Estimated by a model fitted to DFT

compound & theory & remark & work of separation W_sep [J m-2] \\
\hline
HfSiS(001)/TiSi(110) & surrogate r2SCAN+rVV10 & - & 0.8 \\
Mo(100)/Li3Sb(110) & surrogate r2SCAN+rVV10 & this method failed a lab check: work of separation & 1.8 \\
Sr(10-10)/LuPd(100) & surrogate r2SCAN+rVV10 & - & 2.1 \\
Cs2Se3(010)/LaCuOS(001) & surrogate r2SCAN+rVV10 & - & 0.9 \\
Al(100)/Dy(10-11) & surrogate r2SCAN+rVV10 & - & 2.5 \\
ThN(100)/SrHg(110) & surrogate r2SCAN+rVV10 & - & 1.2 \\
PrPt2(111)/AlN(11-20) & surrogate r2SCAN+rVV10 & this method failed a lab check: work of separation & 2.3 \\
Ce(111)/Al-terminated γ-LiAlO2-type LiAlO2(101) & surrogate r2SCAN+rVV10 & this method failed a lab check: a work of adhesion's change between two substrates & 2.1 \\
Hf2Ge(101)/AgAlS2(110) & surrogate r2SCAN+rVV10 & this method failed a lab check: work of separation & 1.8 \\
Pa-3 PdAs2(110) on I-42m Cu2CdGeSe4(001) & surrogate r2SCAN+rVV10 & this method failed a lab check: work of separation & 0.6 \\
Rh(100)/LaMg(110) & surrogate r2SCAN+rVV10 & - & 4.3 \\
Pm-3m MgAg(110) on I4/mmm Sr4P2O(001) & surrogate r2SCAN+rVV10 & this method failed a lab check: work of separation & 1.1 \\
ThRh3(100)/In(101) & surrogate r2SCAN+rVV10 & - & 3.8 \\
P6/mmm LaCu2(10-11) on R-3m Sr2NBr(10-14) & surrogate r2SCAN+rVV10 & this method failed a lab check: work of separation & 1 \\
TaO2(100)/LaCu2(10-11) & surrogate r2SCAN+rVV10 & - & 1.3 \\
SrTl(110)/TaO2(101) & surrogate r2SCAN+rVV10 & - & 1.2 \\